Output of a DFT surrogate for real and hypothetical materials (not first-principles results):

K2Cu(SeO4)Cl2 in Pnma by ML-DFT-r2SCAN (remark: without LO-TO splitting) -> ω_max(Γ) 928 cm-1
hexagonal barium magnesium selenide (BaMg₂Se₃) in P6₂, hexagonal by ML-r²SCAN+U (remark: without LO-TO splitting) -> ω_max(Γ) 332 cm-1
monoclinic barium calcium tin oxide (Ba₇CaSn₁₂O₃₂) in Cm, monoclinic by ML-DFT-r2SCAN (remark: without LO-TO splitting) -> ω_max(Γ) 676 cm-1
orthorhombic Sr₅C₄O₁₃ in Cmc2₁, orthorhombic by ML-DFT-r2SCAN (remark: without LO-TO splitting) -> ω_max(Γ) 1531 cm-1
DyCo(CBi)6·4H2O in Cmcm by ML-r²SCAN+rVV10 (remark: without LO-TO splitting) -> ω_max(Γ) 3400 cm-1
Mg2ZrIn2S6 in P21/m by ML-r²SCAN+rVV10 (remark: without LO-TO splitting) -> ω_max(Γ) 355 cm-1
Ba3Li9Ca6P3N14 in P1 by ML-DFT-r2SCAN (remark: without LO-TO splitting) -> ω_max(Γ) 912 cm-1
trigonal lanthanum titanium tantalum oxide (LaTiTaO₆) in P312, trigonal by ML-DFT-r2SCAN (remark: without LO-TO splitting) -> ω_max(Γ) 742 cm-1